Surrogate-model predictions

When Ti on C's site next to interstitial Mn in diamond is calculated with surrogate HSE06 (remark: shallow levels aren't counted), the +1/0 level, VBM-referenced is 3.33 eV. We ran estimated HSE06 on niobium on the aluminum site beside gallium substituting for aluminum in θ-Al2O3 (remark: shallow levels aren't counted) and found that its location of ε(+1/0) above the valence band edge is 4.3 eV. We ran estimated HSE06 on As at an O site next to an Y_Si substitution in alpha-quartz SiO2 and found that its fixed-charge binding energy for As_O(0) + Y_Si(-1) → As_O–Y_Si(-1) is 0.88 eV. We ran ML-HSE06 on a complex of Ba in place of one Zr atom and La in place of one Zr atom in monoclinic ZrO2 (P21/c) (remark: shallow levels aren't counted) and found that its E(+1/0) − E_VBM is 0.5 eV.